# Learned estimates of DFT results for known or invented materials (not calculations)

## In$_{4}$Te$_{3}$(010)/ZrSi$_{2}$(010)
ML-r2SCAN+rVV10 results
remark: this method failed a lab check
work of separation: 1.37 J/m²

## V$_{5}$Si$_{3}$(110)/BaO(100)
ML-r2SCAN+rVV10 results
remark: this method failed a lab check
work of separation: 1.60 J/m²

## PtSn(10-10)/Ga$_{2}$Se$_{3}$(010)
ML-r2SCAN+rVV10 results
remark: this method failed a lab check
work of separation: 0.80 J/m²

## Pd$_{7}$Se$_{4}$(100)/BP(100)
ML-r2SCAN+rVV10 results
remark: this method failed a lab check
work of separation: 2.58 J/m²

## 4H SiC(11-20) on P4/nmm SnO(001)
ML-r2SCAN+rVV10 results
remark: this method failed a lab check
work of separation: 0.95 J/m²

## Fm-3m Rb2Te(110) on Fm-3m KCl(110)
ML-r2SCAN+rVV10 results
remark: this method failed a lab check
work of separation: 0.35 J/m²

## P63/mcm Nb5N6(0001) on P42/mnm RuO2(110)
ML-r2SCAN+rVV10 results
remark: this method failed a lab check
work of separation: 3.08 J/m²

## Na(111)/Zr$_{3}$GeO$_{8}$(001)
ML-r2SCAN+rVV10 results
remark: this method failed a lab check
work of separation: 0.89 J/m²

## Cs$_{2}$TeCl$_{6}$(100)/SrAu$_{2}$O$_{4}$(100)
ML-r2SCAN+rVV10 results
remark: this method failed a lab check
work of separation: 0.57 J/m²

## Pm-3m ScPd3(110) on R-3c Al2O3(01-12), fit 2
ML-r2SCAN+rVV10 results
remark: this method failed a lab check
work of separation: 1.65 J/m²

## P63mc KSnAs(10-10) on Immm CsO(013), fit 2
ML-r2SCAN+rVV10 results
remark: this method failed a lab check
work of separation: 0.34 J/m²

## SnO(001)/ScAlO$_{3}$(100)
ML-r2SCAN+rVV10 results
remark: this method failed a lab check
work of separation: 0.46 J/m²